Estimates, from a fitted model

Columns: ML-estimated elastic constant C12 [GPa]; ML-estimated θ_D [K]; ML-estimated melting temperature [K]; ML-estimated Young's modulus [GPa]; ML-estimated enthalpy of formation [eV/atom]
Fe2.925Ca0.0648Ba0.0162Mg0.069Al1.9Si3O12, 111 711 1732 230 -2.76
Sb0.96Ga0.04, 25.7 202 710 56 -0.01
rhombohedral WLa6O12 [R-3], 101 368 2291 150 -3.52
Ba2PSe2Cl13, 11.8 168 589 19 -1.35
Fe0.81Ni0.19, 129 416 1561 170 0.00
La0.03Er0.97, 29.5 188 1708 69 -0.09
Pd0.39Ir0.61, 206 377 2104 360 0.04
LuSmO3, 108 396 2514 200 -3.85
MgSi2Ru2, 118 416 1741 200 -0.56
LiNdF4, 56 373 1132 90 -4.04
MnGe0.9Si0.1, 50 451 1180 180 -0.17
MnSiAg2, 81 246 1093 90 -0.01
Tl5Mn3F11, 35.6 216 856 45 -2.34
Fe0.71Mn0.29, 103 445 1602 200 -0.01
Ag0.9Au0.1, 93 221 1199 90 -0.02
NiKH3, 31.8 399 817 75 -0.20
Ta0.98Nb0.02, 162 253 3196 180 -0.04
NaCdF3, 39.3 326 1107 58 -2.62
Sn3InH3O6, 23.1 235 788 40 -1.31
Sb2H4S5, 12.5 192 501 21 -0.18
Y6Sr4O13, 82 448 2441 150 -3.63
ordered Cs0.5K0.5Br, 6.6 140 908 18 -2.07
La1.78Sr0.22CuO4, 85 421 1960 180 -2.89
NiPtGa, 164 283 1283 160 -0.50